Estimated by a model fitted to DFT

## B1 MgO, Se occupying one O site immediately neighbouring one F atom in an interstitial position
estimated HSE06 results
binding energy of the +2 complex: 2.16 eV